Rough figures, taken from calculations and perturbed at random

crystal; symmetry; case; theory; result
4H-silicon carbide; -; pair made of a substitutional vanadium impurity at the Si site and a substitutional Ge impurity at the Si site; approximate HSE06; association energy (positive means attraction) for neutral pair from neutral constituents -0.14 eV
α-Al2O3; R-3c; La_Al substitution paired with zinc in place of one aluminum atom; approximate HSE06; reaction energy gain for La_Al(0) + Zn_Al(0) → La_Al–Zn_Al(0) 0.48 eV